Neural-network predictions for real and hypothetical materials:

| compound | symmetry | theory | Debye temperature of the mean phonon frequency [K] |
|---|---|---|---|
| orthorhombic As6 Si2 Sr5 | Pbam | ML-r²SCAN+rVV10 | 297 |
| rhombohedral iron(III) selenate | R-3 | ML-r²SCAN+U | 779 |
| tetragonal Ag1 Ge1 In1 Se4 | I-4 | ML-r²SCAN+rVV10 | 268 |
| Na2CuAs | Cmcm | ML-r2SCAN | 275 |